Surrogate-model predictions

We ran ML-estimated r²SCAN+rVV10 on CuPd(110) on HfSi2(101) (C49 structure) (remark: this method has passed no lab check, and failed one on pairs that react) and found that its interfacial cleavage energy is 3.45 J m⁻².
When Pt3Sn(111) on NbN(110) (rock salt structure) is calculated with ML-estimated r²SCAN+rVV10 (remark: this method has passed no lab check, and failed one on pairs that react), the interfacial cleavage energy is 3.27 J m⁻².
We ran ML-estimated r²SCAN+rVV10 on Cmcm V2B3 (010) on P42/mnm IrO2 (110) and found that its work of separation (WoS) is 4.46 J m⁻².
When Pm-3n Nb3Te (111) on Fm-3m NbN (100) is calculated with ML-estimated r²SCAN+rVV10, the work of separation (WoS) is 2.65 J m⁻².
When Pm-3m NiAl (110) on P63/mcm Zr5Al3C (0001) is calculated with ML-estimated r²SCAN+rVV10, the work of separation (WoS) is 3.22 J m⁻².
We ran ML-estimated r²SCAN+rVV10 on C2/c SnNb2O6 (100) on I-42d AgAlTe2 (101) and found that its work of separation (WoS) is 0.45 J m⁻².
We ran ML-estimated r²SCAN+rVV10 on Pnma ThS2 (100) on F-43m ZnTe (100) and found that its work of separation (WoS) is 0.55 J m⁻².
When a film of La (001) on KBr (001) is calculated with ML-estimated r²SCAN+rVV10 (remark: this method failed a lab check: a work of adhesion's change between two substrates), the interfacial cleavage energy is 0.37 J m⁻².
We ran ML-estimated r²SCAN+rVV10 on P63mc GaN (11-20) on Pnma Ca2GeO4 (100) and found that its work of separation (WoS) is 1.21 J m⁻².
When Cmcm SrSn (111) on P-62m TaN (10-10) is calculated with ML-estimated r²SCAN+rVV10, the work of separation (WoS) is 2.64 J m⁻².
When P63/mmc Cd (10-10) on Pnma CuSbS2 (001) is calculated with ML-estimated r²SCAN+rVV10 (remark: this method failed a lab check: work of separation), the work of separation (WoS) is 0.6 J m⁻².
When Mg(0001) on MoB2(01−12) (rhombohedral MoB2 structure) is calculated with ML-estimated r²SCAN+rVV10 (remark: this method has passed no lab check, and failed one on pairs that react), the interfacial cleavage energy is 2.6 J m⁻².
When Zn(0001) on Ca-ended CaZrO3(010) (orthorhombic perovskite structure) is calculated with ML-estimated r²SCAN+rVV10 (remark: this method failed a lab check: a work of adhesion's change between two substrates), the interfacial cleavage energy is 0.85 J m⁻².
We ran ML-estimated r²SCAN+rVV10 on Li(110) on Sr-ended SrSnO3(010) (orthorhombic perovskite structure) (remark: this method failed a lab check: a work of adhesion's change between two substrates) and found that its interfacial cleavage energy is 1.09 J m⁻².
When Pnma IrSi (010) on P63mc InN (11-20) is calculated with ML-estimated r²SCAN+rVV10 (remark: this method failed a lab check: work of separation), the work of separation (WoS) is 3.74 J m⁻².
We ran ML-estimated r²SCAN+rVV10 on F-43m ZnSe (110) on R-3m NaLuS2 (0001) and found that its work of separation (WoS) is 0.24 J m⁻².
We ran ML-estimated r²SCAN+rVV10 on F-43m SiC(111)B on P63/mmc K3Bi(0001) and found that its work of separation (WoS) is 1.68 J m⁻².
We ran ML-estimated r²SCAN+rVV10 on Fddd InOF (101) on Pnma LaInO3 (001) and found that its work of separation (WoS) is 1.92 J m⁻².
We ran ML-estimated r²SCAN+rVV10 on Pt(111) on GaN(10−10) (wurtzite structure) (remark: this method failed its lab check) and found that its interfacial cleavage energy is 2.36 J m⁻².
We ran ML-estimated r²SCAN+rVV10 on I4/mcm Hf2Si(001) on Fm-3m ScN(100) (remark: this method failed a lab check: work of separation) and found that its work of separation (WoS) is 2.63 J m⁻².
When P-62m Pd2Si (11-21) on Im-3m Fe (110) is calculated with ML-estimated r²SCAN+rVV10, the work of separation (WoS) is 3.78 J m⁻².
When a film of Al (111) on TiN (001) is calculated with ML-estimated r²SCAN+rVV10 (remark: this method has passed no lab check, and failed one on pairs that react), the interfacial cleavage energy is 1.32 J m⁻².
We ran ML-estimated r²SCAN+rVV10 on Pmn21 Cu3AsS4 (010) on I41/amd ThSiO4 (100) and found that its work of separation (WoS) is 0.89 J m⁻².
We ran ML-estimated r²SCAN+rVV10 on C2/m ZnV2O6 (10-1) on P42/mnm TiO2 (101) and found that its work of separation (WoS) is 0.74 J m⁻².
When P4/mmm NbRu(111) on I4/mmm Sr4P2O(101) is calculated with ML-estimated r²SCAN+rVV10 (remark: this method failed a lab check: work of separation), the work of separation (WoS) is 2.08 J m⁻².
We ran ML-estimated r²SCAN+rVV10 on P6/mmm HfB2 (10-11) on R-3m B6P (10-11) (remark: this method failed a lab check: work of separation) and found that its work of separation (WoS) is 2.91 J m⁻².
We ran ML-estimated r²SCAN+rVV10 on P63/mmc Pt2Si3(0001) on P4/nmm NdOCl(001) (remark: this method failed a lab check: work of separation) and found that its work of separation (WoS) is 0.45 J m⁻².
When P63/mmc Zr2InN (0001) on P63/mmc Re (10-11) is calculated with ML-estimated r²SCAN+rVV10, the work of separation (WoS) is 5.19 J m⁻².
When I4/mcm Ni2B (211) on P63/mmc Os (0001) is calculated with ML-estimated r²SCAN+rVV10, the work of separation (WoS) is 5.15 J m⁻².
We ran ML-estimated r²SCAN+rVV10 on C2/m Pt3Si (11-1) on P4/mmm MnIr (112) and found that its work of separation (WoS) is 3.94 J m⁻².
We ran ML-estimated r²SCAN+rVV10 on P63/mmc Mg (10-11) on I-42m Cu2HgSiTe4 (001) (remark: this method failed a lab check: work of separation) and found that its work of separation (WoS) is 0.86 J m⁻².
When F-43m GaP (100) on I-42m Cu2HgGeS4 (001) is calculated with ML-estimated r²SCAN+rVV10, the work of separation (WoS) is 1.31 J m⁻².